Estimated by a model fitted to DFT

We ran ML-estimated r²SCAN+rVV10 on R-3 CaSnO3(0001) on F-43m CdTe(111)A and found that its work of separation is 0.67 J/m².